| Formula | Symmetry | System | Functional | Remark | Change in net magnetic moment per vacancy [μB] |
|---|---|---|---|---|---|
| Mg3OC | Pm-3m | neutral V_{C} center | ML-r2SCAN meta-GGA | - | -0.002 |
| AgInS2 (silver indium sulfide) | I-42d | neutral V_{Ag} center | ML-r2SCAN meta-GGA | - | -0.002 |
| BaLaCuTe2Se | Cmcm | neutral Te vacancy | ML-r2SCAN+rVV10 | - | 0.003 |
| PrPS | Pnma | neutral S vacancy | ML-r2SCAN+rVV10 | 4f moments left out | 0.004 |
| CuGeAsS | R3m | neutral S vacancy | ML-r2SCAN+rVV10 | - | 0.001 |
| GaRh2La2 | C2/c | neutral V_{Ga} center | ML-r2SCAN meta-GGA | - | -0.002 |
| GaMo2As | P63/mmc | neutral V_{Ga} center | ML-r2SCAN meta-GGA | - | 0.003 |
| antiperovskite Ca3PN | Pnma | neutral V_{N} center | ML-r2SCAN+rVV10 | - | -0.001 |